# Approximate values from a learned model for known or invented materials

Formula, Space group, System, Method, Result
SmLaGe3, Cmcm, (010) surface, ML-RPBE, Ead of O using RPBE -1.2 eV
Ag3AsS4, Pmn21, (010) surface, ML-RPBE, RPBE adsorption energy of OOH 4.5 eV